ML estimates for materials that may not exist (not first-principles results)

[ML-r²SCAN+rVV10] Fm-3m MgO(100)/C2/c Y2MoO6(010) junction: interface dipole (ID) = -1.2 eV
[ML-r²SCAN+rVV10] Cmcm HfSi2(021) on P63/mmc SrIn2P2(0001): interface dipole (ID) = 0.6 eV